Predictions of a model fitted to DFT for possibly hypothetical materials

ML-DFT-r2SCAN predicts that crystalline Ti3Ir on amorphous HfSiO4 with 2 O/nm² between them (remark: a learned potential made the glass; this method failed a lab check) has an effective work function of 4.05 eV. ML-r2SCAN+rVV10 with HSE06 band edges gives a TlBr(110) (Pm-3m)/BaTiO$_3$(100) (Amm2) stack, lattice match 2 a barrier height for holes going from the film to the substrate of 1.61 eV.